Rough figures, taken from calculations and perturbed at random

Crystal & Case & Theory & Remark & -2/-3 thermodynamic level (from VBM) [eV] \\
\hline
monoclinic ZrO2 & Ca_Zr-Si_Zr complex & approximate HSE06 & some electrons of Ca_Zr–Si_Zr(-3) may be the host's own & 5.25 \\